Machine-learning estimates, not calculations

{"compound": "4H-CSi", "system": "gallium atom occupying a carbon lattice site paired with an iron atom occupying a silicon lattice site (Ga_C–Fe_Si)", "method": "ML-HSE06", "binding energy (positive if they attract) (Fe_Si(0) + Ga_C(-1) → Fe_Si–Ga_C(-1)) [eV]": 1}
{"compound": "GaN", "system": "tin atom occupying a gallium lattice site paired with an indium atom occupying a gallium lattice site (Sn_Ga–In_Ga)", "method": "ML-predicted HSE06", "binding energy (positive if they attract) (Fermi level at mid-gap) [eV]": -0.02}
{"compound": "beta-Si3N4", "space_group": "P63/m", "system": "Ca on Si's site next to Re on Si's site", "method": "surrogate HSE06", "binding energy (positive if they attract) (between neutral defects) [eV]": 3.45}
{"compound": "β-Ga2O3", "system": "oxygen self-interstitial paired with interstitial nitrogen (O_i–N_i)", "method": "ML-HSE06", "binding energy (positive if they attract) (Fermi level at the host's own trapped hole's level) [eV]": -0.65}
{"compound": "GaInO4Zn", "space_group": "P2/m, #10", "system": "oxygen vacancy defect paired with a silicon atom occupying a zinc lattice site (Vac_O–Si_Zn), compositionally ordered alloy", "method": "estimated HSE06", "binding energy (positive if they attract) (between neutral defects) [eV]": -0.49}
{"compound": "zinc-blende GaP", "space_group": "F-43m", "system": "Ca on Ga's site next to Cd on Ga's site", "method": "surrogate HSE06", "binding energy (positive if they attract) (Ca_Ga(-1) + Cd_Ga(-1) → Ca_Ga–Cd_Ga(-2)) [eV]": -0.38}
{"compound": "monoclinic HfO2", "space_group": "P21/c", "system": "K on Hf's site next to interstitial Be", "method": "ML-HSE06", "binding energy (positive if they attract) (K_Hf(+1) + Be_i(+2) → K_Hf–Be_i(+3)) [eV]": -0.1}
{"compound": "rutile TiO2", "space_group": "P42/mnm", "system": "W on Ti's site next to interstitial Na", "method": "ML-estimated HSE06", "binding energy (positive if they attract) (between neutral defects) [eV]": 0.16}
{"compound": "fluorite CaF2", "system": "fluorine self-interstitial paired with an aluminum atom occupying a calcium lattice site (F_i–Al_Ca)", "method": "ML-HSE06", "binding energy (positive if they attract) (between neutral defects) [eV]": 7.52}
{"compound": "corundum (Al2O3)", "system": "interstitial chromium paired with a calcium atom occupying an aluminum lattice site (Cr_i–Ca_Al)", "method": "surrogate HSE06", "binding energy (positive if they attract) (Ca_Al(-1) + Cr_i(+3) → Ca_Al–Cr_i(+2)) [eV]": 1.72}
{"compound": "rhombohedral AlLaO3", "space_group": "R-3c, #167", "system": "titanium atom occupying an aluminum lattice site paired with a scandium atom occupying an aluminum lattice site (Ti_Al–Sc_Al)", "method": "ML-estimated HSE06", "binding energy (positive if they attract) (Fermi level at the valence band's top) [eV]": -0.02}
{"compound": "Si", "system": "substitutional gold paired with substitutional gold (Au_Si–Au_Si)", "method": "ML-HSE06", "binding energy (positive if they attract) (Fermi level at mid-gap) [eV]": 1.57}
{"compound": "diamond (C)", "system": "carbon self-interstitial paired with substitutional platinum (C_i–Pt_C)", "method": "ML-estimated HSE06", "binding energy (positive if they attract) (Pt_C(+1) + C_i(+1) → Pt_C–C_i(+2)) [eV]": 3.35}
{"compound": "Ge", "system": "interstitial oxygen paired with substitutional zinc (O_i–Zn_Ge)", "method": "ML-predicted HSE06", "binding energy (positive if they attract) (between neutral defects) [eV]": 0.21}
{"compound": "monoclinic O2Zr", "space_group": "P2_1/c, #14", "system": "nitrogen atom occupying an oxygen lattice site paired with a lutetium atom occupying a zirconium lattice site (N_O–Lu_Zr)", "method": "ML-HSE06", "binding energy (positive if they attract) (Lu_Zr(-1) + N_O(+2) → Lu_Zr–N_O(+1)) [eV]": 0.56}
{"compound": "rutile GeO2", "system": "beryllium atom occupying a germanium lattice site paired with a beryllium atom occupying a germanium lattice site (Be_Ge–Be_Ge)", "method": "surrogate HSE06", "binding energy (positive if they attract) (Fermi level at mid-gap) [eV]": -0.44}
{"compound": "bixbyite In2O3", "space_group": "Ia-3, #206", "system": "titanium atom occupying an indium lattice site paired with a lanthanum atom occupying an indium lattice site (Ti_In–La_In)", "method": "ML-HSE06", "binding energy (positive if they attract) (La_In(+1) + Ti_In(+1) → La_In–Ti_In(+2)) [eV]": 0}
{"compound": "wurtzite BeO", "space_group": "P6_3mc, #186", "system": "selenium atom occupying an oxygen lattice site paired with a fluorine atom occupying an oxygen lattice site (Se_O–F_O)", "method": "ML-predicted HSE06", "binding energy (positive if they attract) (F_O(+1) + Se_O(0) → F_O–Se_O(+1)) [eV]": 0.24}
{"compound": "wurtzite ZnO", "space_group": "P63mc", "system": "Al on Zn's site next to interstitial Na", "method": "surrogate HSE06", "binding energy (positive if they attract) (Al_Zn(+1) + Na_i(+1) → Al_Zn–Na_i(+2)) [eV]": -0.55}
{"compound": "HfO4Si", "space_group": "I4_1/amd, #141", "system": "interstitial cobalt paired with a germanium atom occupying a hafnium lattice site (Co_i–Ge_Hf)", "method": "estimated HSE06", "binding energy (positive if they attract) (Ge_Hf(-2) + Co_i(-1) → Ge_Hf–Co_i(-3)) [eV]": 0.51}
{"compound": "HfZrO4", "space_group": "Pc", "system": "As on Hf's site next to As on Zr's site, an ordered alloy", "method": "estimated HSE06", "binding energy (positive if they attract) (As_Hf(-1) + As_Zr(-1) → As_Hf–As_Zr(-2)) [eV]": 0.38}
{"compound": "CuAu-I ordered In0.5Ga0.5As", "system": "gallium self-interstitial paired with a germanium atom occupying an indium lattice site (Ga_i–Ge_In), compositionally ordered alloy", "method": "surrogate HSE06", "binding energy (positive if they attract) (Ge_In(+1) + Ga_i(+1) → Ge_In–Ga_i(+2)) [eV]": 0.04}
{"compound": "bixbyite O3Sc2", "system": "scandium self-interstitial paired with a scandium self-interstitial (Sc_i–Sc_i)", "method": "ML-HSE06", "binding energy (positive if they attract) (Sc_i(+2) + Sc_i(+2) → Sc_i–Sc_i(+4)) [eV]": -0.33}
{"compound": "2H-S2W", "system": "titanium atom occupying a tungsten lattice site paired with a titanium atom occupying a tungsten lattice site (Ti_W–Ti_W)", "method": "estimated HSE06", "binding energy (positive if they attract) (Fermi level at the valence band's top) [eV]": 0.08}
{"compound": "AlN", "system": "zinc atom occupying an aluminum lattice site paired with a manganese atom occupying an aluminum lattice site (Zn_Al–Mn_Al)", "method": "estimated HSE06", "binding energy (positive if they attract) (Mn_Al(+1) + Zn_Al(-1) → Mn_Al–Zn_Al(0)) [eV]": 0.71}
{"compound": "romarchite (OSn)", "system": "interstitial fluorine paired with an iron atom occupying a tin lattice site (F_i–Fe_Sn)", "method": "ML-HSE06", "binding energy (positive if they attract) (between neutral defects) [eV]": 0.64}
{"compound": "cubic O3Y2", "system": "interstitial nickel paired with a barium atom occupying an yttrium lattice site (Ni_i–Ba_Y)", "method": "estimated HSE06", "binding energy (positive if they attract) (Ba_Y(-1) + Ni_i(0) → Ba_Y–Ni_i(-1)) [eV]": 0.21}
{"compound": "N2OSi2", "space_group": "Cmc2_1, #36", "system": "interstitial nickel paired with a magnesium atom occupying a silicon lattice site (Ni_i–Mg_Si)", "method": "ML-predicted HSE06", "binding energy (positive if they attract) (Mg_Si(0) + Ni_i(+1) → Mg_Si–Ni_i(+1)) [eV]": 1.92}
{"compound": "InP", "system": "interstitial chromium paired with an antimony atom occupying an indium lattice site (Cr_i–Sb_In)", "method": "estimated HSE06", "binding energy (positive if they attract) (between neutral defects) [eV]": 0.37}
{"compound": "MgO", "system": "interstitial beryllium paired with a niobium atom occupying a magnesium lattice site (Be_i–Nb_Mg)", "method": "estimated HSE06", "binding energy (positive if they attract) (Nb_Mg(+2) + Be_i(+2) → Nb_Mg–Be_i(+4)) [eV]": -1.48}
{"compound": "tetragonal rutile O2Sn", "system": "tin on the oxygen site paired with a carbon atom occupying a tin lattice site (Sn_O–C_Sn)", "method": "ML-predicted HSE06", "binding energy (positive if they attract) (C_Sn(0) + Sn_O(0) → C_Sn–Sn_O(0)) [eV]": 3.09}
{"compound": "alpha-quartz O2Si", "system": "interstitial lithium paired with interstitial copper (Li_i–Cu_i)", "method": "estimated HSE06", "binding energy (positive if they attract) (Cu_i(-1) + Li_i(+1) → Cu_i–Li_i(0)) [eV]": 1.95}